ML estimates for known or invented materials

compound, symmetry, system, theory, result
orthorhombic Sc₂TaGd, Pnma, (1 1 2) surface plane, ML-r2SCAN, work function 3.44 eV
rhombohedral Sc₃La₂Cs₅Te₁₀, R3̄m, -, ML-r2SCAN+rVV10, effective mass of a hole (m*h) 0.62 mₑ